| Compound | Space group | System | Functional | Remark | Result |
|---|---|---|---|---|---|
| Al2Zr5N3 | R-3m | - | ML-r2SCAN+rVV10 | - | shear modulus 114 GPa |
| GaN with an a-Ga0.8Be0.2O1.4 overlayer | - | - | ML-r2SCAN with hybrid band edges | a learned potential made the glass; this method failed a lab check | conduction band discontinuity (Ga0.8Be0.2O1.4 relative to GaN) 0.7 eV |
| Cr3Ga on a Ge (110) substrate | - | - | ML-r2SCAN with HSE06 band edges | this method failed a lab check | n-type Schottky barrier height 0.5 eV |
| Pt3Te4 on a SiGe (001) substrate | - | - | ML-r2SCAN meta-GGA | - | energy per unit interface area 0.2 J/m2 |
| MnZn | No. 221 | (110) slab | ML-r2SCAN meta-GGA | - | E_ads of H2O (r2SCAN) -0.5 eV |
| Cr2LaO8Sm | No. 9 | - | ML-r2SCAN+U | - | effective mass (holes) 7 m₀ |
| Co2La2NP | No. 187 | - | ML-HSE06 hybrid DFT | - | predicted electronic band gap 0.0 eV |
| Ba3HfO5 | P1 | (101) surface, from the bulk band edges | ML-r2SCAN meta-GGA | - | ionization potential 3.9 eV |
| As2BaZr | No. 166 | - | ML-r2SCAN+rVV10 | - | predicted electronic band gap 0.0 eV |
| AsCe3Te | No. 111 | - | ML-r2SCAN+rVV10 | - | enthalpy of formation -1.3 eV per atom |
| amorphous Si17P25S58 (at.%) | - | - | ML-r2SCAN meta-GGA | a learned potential made the glass | dielectric constant κ (static) 5.9 |
| ZrIr2 on Ge(111) | - | - | ML-r2SCAN meta-GGA | - | energy per unit interface area 0.6 J/m2 |
| AuCu3 on a Ge (111) substrate | - | - | ML-r2SCAN meta-GGA | - | energy per unit interface area 0.7 J/m2 |
| Al2Be2Ca6Rb2Te11 | No. 63 | - | ML-HSE06 hybrid DFT | - | predicted electronic band gap 1.8 eV |
| As2Ca4O | No. 139 | - | ML-r2SCAN meta-GGA | - | effective mass (holes) 0.7 m₀ |
| β-In0.25Ga1.75O3/β-Al1.5Ga0.5O3 interface, strained to β-Ga2O3 (001) | - | - | an ML model of a dielectric-dependent hybrid with spin–orbit coupling | this method failed a lab check | valence-band edge of β-In0.25Ga1.75O3 above that of β-Al1.5Ga0.5O3 0.3 eV |